# Properties predicted by machine learning for real and hypothetical materials (not first-principles results)

Calculations on triclinic Mn2GaSO6 (P1) with ML-r2SCAN+U yield a hole density of states mass of 7 m_e.